Estimates, from a fitted model

Working with Ca3Ga2S6? Remember its ML-estimated forbidden gap is 2.66 eV.